Estimated by a model fitted to DFT

| formula | space group | case | method | remark | result |
|---|---|---|---|---|---|
| HfO2 | - | Ru atom at an interstitial site in the +1 charge state, monoclinic | ML-predicted r2SCAN | - | migration enthalpy 3.16 eV |
| 3C-SiC | F-43m | Ca at a site normally held by Si next to F substituting for Si | estimated HSE06 | shallow levels aren't counted | thermodynamic charge transition level (+1/0) from the valence band 1.03 eV |